Estimated by a model fitted to DFT

When O_i–Mg_Hf in baddeleyite-type HfO2 is calculated with estimated hybrid DFT (HSE06), the pairing energy (isolated defects minus complex) for Fermi level at the host's own trapped hole's level is -0.01 eV.